About these data: all values are estimated by a machine-learned model of the named method and are neither calculated nor measured. Some random noise has been added.

Within ML-estimated HSE06, the incremental interstitial binding energy for the Nb interstitial attached to the Sn2V cluster in Ge (remark: all defects neutral) comes to 2.07 eV.
According to ML-estimated HSE06, the binding energy (separated minus paired, all defects neutral) for a single N atom replacing Si adjacent to an extra Fe atom between lattice sites in silicon equals 1.7 eV.
For the defect binding energy (pair and separate parts all uncharged, positive means bound) for Nb on the Si sublattice next to a single Ta atom replacing Si in silicon, the ML-estimated HSE06 value is about 2.7 eV.
Note that the ML-estimated HSE06 pair binding strength (energy by which the neutral pair lies below its separate neutral constituents) for the nearest-neighbour configuration of H at an interstitial site and Ti at a site normally held by Ge in Ge is 1.58 eV.
The ML-estimated HSE06 data give the incremental binding energy (separate cluster and interstitial minus the combined complex, all neutral) for the Co_i defect attached to the dopant-decorated vacancy TeV in germanium as 3.2 eV.
ML-estimated HSE06 puts the pair binding strength (energy by which the neutral pair lies below its separate neutral constituents) for the first-neighbour pair formed by an extra N atom between lattice sites and an interstitial Zn atom in silicon at 2.11 eV.
The ML-estimated HSE06 prediction for the pairing energy (isolated neutral defects minus neutral pair, positive if bound) of vanadium at an interstitial site in the first coordination shell of substitutional Na in silicon is 2.7 eV.
[ML-estimated HSE06] The total cluster binding energy for a vacancy decorated with three Mg and one S on adjacent substitutional sites in silicon (remark: all defects neutral) is about 6.75 eV.
Q: What is the ML-estimated HSE06 pair binding strength (energy by which the neutral pair lies below its separate neutral constituents) for the O_Ge substitutional defect with Zn on a host lattice site as its nearest neighbour in Ge? A: 1.4 eV.
The value we adopt for the ML-estimated HSE06 interstitial trapping energy of a complex of one vacancy and three Be on adjoining lattice sites in Si (Fd-3m) with W at an interstitial site attached (remark: all defects neutral) is 2.3 eV.
When the complex formed when the Ni interstitial joins the vacancy-dopant cluster Sn3V in Si is treated with ML-estimated HSE06, the attachment energy (one extra neutral interstitial joining a neutral cluster, positive if bound) is 1.8 eV.
The short answer is that the ML-estimated HSE06 pair dissociation energy (energy needed to split the neutral pair into isolated neutral defects) for Ru occupying one Si site with the Pd_Ge substitutional defect as its nearest neighbour in SiGe, ordered as zinc blende (the real alloy is random) is 0.0 eV.
Entry for Na at an interstitial site attached to a vacancy decorated with two P on adjacent substitutional sites in Ge (Fd-3m): ML-estimated HSE06 trap binding energy (last interstitial only, all species neutral, positive if trapped) = 2.2 eV.
System: an interstitial Cl atom in the first coordination shell of the S_i defect in silicon; functional: ML-estimated HSE06; pair stabilization energy (energy saved by combining two neutral defects into a neutral complex): 0.2 eV.
